These calculated values have been blurred a little, so none is exact

N on O's site next to interstitial F in monoclinic HfO2 was studied in approximate HSE06 (remark: N_O–F_i(+3) can rearrange into a lower defect; the host may rearrange around N_O–F_i(+3); N_O–F_i(+2) can rearrange into a lower defect; the host may rearrange around N_O–F_i(+2); N_O–F_i can rearrange into a lower defect), where its +3/+2 thermodynamic level (from VBM) equals 1.75 eV.